Estimates, from a fitted model

For each compound: ML-estimated formation enthalpy [eV/atom]; ML-estimated Debye temperature θ_D [K]; ML-estimated Youngs modulus [GPa]
P3Ru (P42/mnm) | -0.56, 569, 280
SrPt | -0.76, 195, 70
Ag2MoO3 | -1.18, 257, 80
Tl4BiSbSe5 | -0.34, 133, 29.3
K2ScCd8AsP6 | -0.46, 246, 64
KLi2N | -0.25, 371, 40.2
Cr3Fe4 (C2/m) | 0.01, 471, 223
Sb1.9Bi0.1S3 | -0.28, 211, 39.8
HfBr4 | -1.58, 118, 17.1
CsAgS (Pnma) | -0.83, 126, 18.5
Sr2NiS3 | -1.70, 299, 72
RhK3O3 | -1.41, 261, 41.1
Sm3Pt2F17 | -2.98, 237, 47.4
B3Ir | -0.14, 489, 320
Rb3PdF7 | -2.39, 222, 33.6
Nb3Tl3BF21 | -2.93, 177, 21.5
Ba3Sc2F12 | -4.25, 323, 74
AuS (C2/m) | -0.04, 142, 36.0
Ca5Ga3 | -0.42, 260, 41.5
Sr5V5N6O17 | -2.20, 350, 74
PdN2 | 0.36, 421, 191
Sm2Al6Fe (Fm-3m) | -0.45, 412, 144
MgLiO | -2.07, 662, 116
RhSi2 (Pnnm) | -0.50, 419, 164
MoN0.258O0.602 | -1.00, 450, 276
S2Br | -0.11, 152, 15.3
Ti5Pb3 | -0.27, 224, 96
CeO (C2/m) | -3.17, 376, 176
PdMoO4 | -1.49, 271, 62
HfNb | -0.07, 164, 74
TbTeCl | -2.02, 203, 58
Dy3Mg2Sb3O14 | -2.78, 496, 220